the interface of BaTiO₃ with Sr₀.₅Pb₀.₅Zr₀.₂₅Sn₀.₇₅O₃, coherently strained to (001)-oriented Sr₀.₅Pb₀.₅SnO₃ was studied in an ML model of a dielectric-dependent hybrid + SOC (remark: this method failed a lab check), where its valence-band edge of the first layer above that of the second layer equals -0.21 eV.
Within ML-r²SCAN, AgCd2GaTe4 (I-42m) is found to have an ε∞ (r2SCAN) of 8.6.
The (001) face of KAu₃In₃ (Pmmn) was studied in ML-RPBE, where its ΔE_CO* (RPBE) equals -0.14 eV.
Within ML-r²SCAN+D3, amorphous As₂₃Sb₉Se₄₂Te₂₆ (remark: a learned potential made the glass) is found to have a predicted band gap (tail states excluded) of 1.26 eV.